formula, method, remark, electron barrier from the first layer into the second [eV]
"interface of β-Al₁.₂₅In₀.₂₅Ga₀.₅O₃ with β-Al₀.₅Ga₁.₅O₃, coherently strained to (001)-oriented β-Al₁.₂₅Ga₀.₇₅O₃", an ML model of a dielectric-dependent hybrid + spin-orbit coupling, this method failed a lab check, -0.2
BiScO3/LaSc0.25Y0.75O3 on YAlO3(001), an ML model of a dielectric-dependent hybrid + spin-orbit coupling, this method failed a lab check, 2.2
"interface of SrSn₀.₇₅Ge₀.₂₅O₃ with SrZrO₃, coherently strained to (001)-oriented LaInO₃", an ML model of a dielectric-dependent hybrid + spin-orbit coupling, this method failed a lab check, 2.4
"interface of β-Al₀.₇₅In₀.₅Ga₀.₇₅O₃ with β-Al₀.₂₅Ga₁.₇₅O₃, coherently strained to (010)-oriented β-Al₀.₇₅Ga₁.₂₅O₃", an ML model of a dielectric-dependent hybrid + spin-orbit coupling, this method failed a lab check, 0.4
"interface of β-Al₁.₂₅Ga₀.₇₅O₃ with β-In₀.₂₅Ga₁.₇₅O₃, coherently strained to (001)-oriented β-Ga₂O₃", an ML model of a dielectric-dependent hybrid + spin-orbit coupling, this method failed a lab check, -1.3
"interface of Sr₀.₅Ca₀.₅SnO₃ with KNbO₃, coherently strained to (001)-oriented SrHf₀.₂₅Ti₀.₇₅O₃", an ML model of a dielectric-dependent hybrid + spin-orbit coupling, this method failed a lab check, -1.2
"interface of La₀.₅Bi₀.₅Al₀.₇₅Sc₀.₂₅O₃ with La₀.₅Y₀.₅ScO₃, coherently strained to (001)-oriented SrTiO₃", an ML model of a dielectric-dependent hybrid + spin-orbit coupling, this method failed a lab check, 1.9
"interface of CaSnO₃ with SrHfO₃, coherently strained to (001)-oriented Ba₀.₅Sr₀.₅TiO₃", an ML model of a dielectric-dependent hybrid + spin-orbit coupling, this method failed a lab check, 1.8